At the ML-DFT-r2SCAN level, Fe5Co4Pd10Pt2 [#8] shows a T_lum (film thickness 10 nm) of 18 %.
According to ML-r2SCAN+rVV10, LiCa2Y2NiSe6 [#63] has a T_lum (film thickness 10 nm) of 77 %.
According to ML-DFT-r2SCAN, MgHf3 [#129] has a T_lum (film thickness 10 nm) of 22 %.
At the ML-DFT-r2SCAN level, SnMnPd2 [P1] shows a T_lum (film thickness 10 nm) of 29 %.
According to ML-DFT-r2SCAN, MgCo4P2 [#166] has a T_lum (film thickness 10 nm) of 27 %.
At the ML-DFT-r2SCAN level, Ba4Sr2YMg3Ga2 [#2] shows a T_lum (film thickness 10 nm) of 38 %.
At the ML-DFT-r2SCAN level, SrLa3Pt [P21/m] shows a T_lum (film thickness 10 nm) of 33 %.
At the ML-DFT-r2SCAN level, CaY4Zr7Sc12Ir8 [#38] shows a T_lum (film thickness 10 nm) of 27 %.
At the ML-r2SCAN+rVV10 level, BaSr7Cu7Sn2Te16 [#162] shows a T_lum (film thickness 10 nm) of 55 %.
At the ML-DFT-r2SCAN level, Ni3Si2CuAl3 [#189] shows a T_lum (film thickness 10 nm) of 21 %.
According to ML-DFT-r2SCAN, P3ZnGe3 [Cmmm] has a T_lum (film thickness 10 nm) of 30 %.
According to ML-DFT-r2SCAN, Y6Mg5Ag2Ge3Ir2 [#99] has a T_lum (film thickness 10 nm) of 25 %.
At the ML-DFT-r2SCAN level, Y2IrPdGa4 [#38] shows a T_lum (film thickness 10 nm) of 28 %.
At the ML-DFT-r2SCAN level, Al9Ni3C2N [P3m1] shows a T_lum (film thickness 10 nm) of 34 %.
According to ML-DFT-r2SCAN, Li6Hf2Mg4Ta3Si14 [#64] has a T_lum (film thickness 10 nm) of 22 %.
At the ML-DFT-r2SCAN level, CaZrPt4Si4 [#123] shows a T_lum (film thickness 10 nm) of 32 %.